formula; symmetry; functional; electronic permittivity by r2SCAN
BaSbAsO6; P312; ML-DFT-r2SCAN; 3.26